| formula | symmetry | system | theory | remark | result |
|---|---|---|---|---|---|
| F-43m ZnS(100) on C2/c Bi2Ti4O11(201) | - | - | ML-r²SCAN+rVV10 with HSE06 band edges | - | band offset VBM(ZnS) − VBM(Bi2Ti4O11) 1.7 eV |
| Ca2CdBr6 | C2/m, monoclinic | - | ML-r²SCAN+rVV10 | - | mh* 1.8 m_0 |
| 1L-PtS2/1T-TaS2 | - | - | ML-r²SCAN+rVV10 with HSE06 band edges | this method failed a lab check | n-SBH 1.0 eV |
| Fe3Si on diamond(110) | - | - | ML-r²SCAN with HSE06 band edges | this method failed a lab check | n-SBH 4.2 eV |
| NaYPtCuZn2 | C2/m, monoclinic | - | ML-r2SCAN meta-GGA | - | E_f -0.4 eV per atom |
| interface between a-Si0.9Mg0.1O1.9 and 1L-MoTe2 | - | - | ML-r²SCAN with hybrid band edges | a learned potential made the glass; this method failed a lab check | ΔEc (Si0.9Mg0.1O1.9 relative to MoTe2) 2.3 eV |
| BaCr2Te4 | P-1, triclinic | Cr–Ba antisite pair, charge: 0 | ML-r²SCAN+rVV10 | - | close anti-site pair energy 3.1 eV |
| TiRh2 | Immm, orthorhombic | - | ML-r2SCAN meta-GGA | - | elastic shear modulus 87 GPa |
| non-crystalline Si0.68Sr0.32O0.057N1.082 | - | - | ML-r²SCAN+rVV10 | a learned potential made the glass | elastic modulus (E) 138 GPa |
| non-crystalline (SiO2)0.791(Al2O3)0.163(TiO2)0.047 | - | - | ML-r2SCAN meta-GGA | a learned potential made the glass | formation energy -3.0 eV per atom |
| CsNaTe5 | Cm, monoclinic | - | ML-r²SCAN+rVV10 | - | E_f -0.6 eV per atom |
| BaCuSeF | P4/nmm, tetragonal | Zn dopant on a Cu site (Zn_{Cu}) | ML-r²SCAN with HSE06 band edges | further charges may be stable | (1-/0) level relative to the valence band maximum 2.0 eV |
| Mn3IrTe8 | R-3m | (0001) surface | ML-r2SCAN meta-GGA | - | workfunction 5.0 eV |
| Ca6Cu3N5 | P4_2mc, tetragonal | (001) surface | ML-r²SCAN+rVV10 | - | ionisation energy 2.4 eV |
| Y3N2S | P-3m1 | - | ML-r2SCAN meta-GGA | - | elastic shear modulus 97 GPa |
| Sc(0001)/TiO2(101) (rutile structure) stack | - | - | ML-r²SCAN+rVV10 with HSE06 band edges | - | n-SBH 0.4 eV |
| trigonal SrZn2P2(0001)/cubic MgRh2O4(110) interface | - | - | ML-r²SCAN+rVV10 with HSE06 band edges | - | band offset VBM(SrZn2P2) − VBM(MgRh2O4) 0.9 eV |
| SrSn2O5 | P3m1, trigonal | - | ML-r2SCAN meta-GGA | - | mh* 4 m_0 |
| Ca2TaN3 | C2/m, monoclinic | interstitial Ta (Ta_{i}) | ML-HSE06 hybrid DFT | further charges may be stable | (0/1+) level relative to the valence band maximum 1.5 eV |
| MnCr2HfS6 | R3, rhombohedral | Hf-on-Cr antisite defect (Hf_{Cr}), in the growth that favours it most | ML-r²SCAN with HSE06 band edges | further charges may be stable | formation energy ΔEf with the Fermi level at the center of the bandgap 0.1 eV |
| Ba7Y5Zr3Sc3Nb2O30 | P1, triclinic | - | ML-r2SCAN meta-GGA | without LO-TO splitting | ω_max(Γ) 793 cm⁻¹ |
| tetragonal Ba3SiO5(001)/wolframite-type NiWO4(010) interface | - | - | ML-r²SCAN+rVV10 with HSE06 band edges | - | band offset VBM(Ba3SiO5) − VBM(NiWO4) 1.9 eV |
| AlAs/In0.6875Al0.3125As0.6875P0.3125, coherently strained to (001)-oriented InP | - | - | ML-HSE06+SOC | this method failed a lab check | band offset VBM(AlAs) − VBM(In0.6875Al0.3125As0.6875P0.3125) -0.1 eV |
| 1L-ZrS2/Rh(111) | - | - | ML-r²SCAN+rVV10 with HSE06 band edges | this method failed a lab check | n-SBH 0.6 eV |